The following values are all machine-learning estimates of the named functional's results, rather than calculations or measurements. Some random noise has been added.

The value we adopt for the ML-predicted HSE06 neutral-state binding energy of a defect pair in monolayer MoS2 with Ba at a site normally held by Mo next to one Ru atom adsorbed on the sheet is 2.28 eV.
If ML-predicted HSE06 is used for a pair of adjacent defects in germanium comprising the Zr_i defect and the Li_i defect, the resulting binding energy (cost of moving the two defects far apart, all species neutral) is 0.9 eV.
The entry for a dopant-vacancy complex of composition SV in germanium after capturing interstitial Cu records the ML-predicted HSE06 capture energy (drop in energy on adding one neutral interstitial to the neutral cluster) as 3.6 eV.
When Ir(001) in contact with Li2CO3(001) (zabuyelite structure) across an interface containing C impurities at 9.7e14 cm⁻² (remark: this method failed a lab check: a work of adhesion's change between two substrates) is treated with ML-predicted r2SCAN+rVV10, the relaxed work of adhesion is about 0.5 J/m2.
With exchange and correlation described by ML-predicted r2SCAN, the segregation energy (negative when the best interface site is more stable than a site inside the semiconductor) for an extra C atom between lattice sites at the interface of La4Rh3 on Si(111) (remark: an idealized interface) is about -2.31 eV.
